Machine-learning estimates, not calculations

rhombohedral Fe2O3 (01-12)/cubic Cu3TaS4 (110) stack by estimated r2SCAN+rVV10 => work of separation 0.6 J/m²
Pm-3m Cu3Au(100) on Cmcm Ta3N5(110) by estimated r2SCAN+rVV10 (remark: this method failed a lab check: work of separation) => work of separation 2 J/m²
Fm-3m Ni(100) on Fm-3m TiN(100) by estimated r2SCAN+rVV10 => work of separation 2.6 J/m²
P63/mcm Sc5Ge3(10-10) on I4/mmm BaO2(001) by estimated r2SCAN+rVV10 (remark: this method failed a lab check: work of separation) => work of separation 5.8 J/m²
C2221 Y3TaO7(110) on R-3m YOF(0001) by estimated r2SCAN+rVV10 => work of separation 1.8 J/m²
P42/mnm RuO2(100) on P21/c As2Se3(010) by estimated r2SCAN+rVV10 (remark: this method failed a lab check: work of separation) => work of separation 0.5 J/m²
cubic BaNbO3 (111)/rhombohedral GeSb2Te4 (0001) stack by estimated r2SCAN+rVV10 (remark: this method failed a lab check: work of separation) => work of separation 1.7 J/m²
Ag(111) on NaCl(001) (rock salt structure) by estimated r2SCAN+rVV10 (remark: this method failed a lab check: a work of adhesion's change between two substrates) => work of separation 0.4 J/m²